Al4 Ba1 O7 (#176) / ML-estimated heat of formation / -3.56 eV/at.
In2 Ir4 Sn4 Tm1 (space group #121) / ML-estimated band gap / 0.20 eV
Cl3N / ML-estimated melting point T_m / 190 kelvin
HoAlNi / ML-estimated thermal conductivity / 12.2 W/(m K)
Cu1 Ge1 / ML-estimated stiffness coefficient C12 / 87 GPa
Ge2 Ni2 Y1 / ML-estimated Debye temperature / 358 K
F5 Sr1 Yb1 / ML-estimated refractive index / 1.43
As2 Ba2 O1 Sr2 / ML-estimated band gap / 1.6 eV
Li2EuZn4Sb4 / ML-estimated lattice thermal conductivity / 1.5 W/(m K)
CsGaH2CO5 / ML-estimated heat of formation / -1.68 eV/at.
Al0.92Cr0.08N / ML-estimated band gap / 3.9 eV
Be3 Ca2 F12 K2 / ML-estimated average atomic volume / 13.45 Å³ per atom